Machine-learning estimates, not calculations

## Ta2N(0001) on a cubic ZrO2(110) substrate
ML-estimated r²SCAN+rVV10 results
remark: this method failed a lab check: work of separation
ideal work of separation: 2.61 J/m2

## TiAl(101) bonded to Y2Si2O7(110)
ML-estimated r²SCAN+rVV10 results
remark: this method failed a lab check: a work of adhesion's change between two substrates
ideal work of separation: 1.2 J/m2

## Mn2Au(103) on a Pt(111) substrate
ML-estimated r²SCAN+rVV10 results
ideal work of separation: 4.11 J/m2

## β-W(100) on a BeS(100) substrate
ML-estimated r²SCAN+rVV10 results
remark: this method failed a lab check: work of separation
ideal work of separation: 2.81 J/m2

## Rb2PtS2(011) on a KAs(001) substrate
ML-estimated r²SCAN+rVV10 results
ideal work of separation: 0.39 J/m2

## CdSnP2(110) on a CdTe(110) substrate
ML-estimated r²SCAN+rVV10 results
ideal work of separation: 0.49 J/m2

## VNi3(101) on a NiSb(0001) substrate
ML-estimated r²SCAN+rVV10 results
ideal work of separation: 4.49 J/m2

## TaIr3(100) on a VFeSb(100) substrate
ML-estimated r²SCAN+rVV10 results
remark: this method failed a lab check: work of separation
ideal work of separation: 4.55 J/m2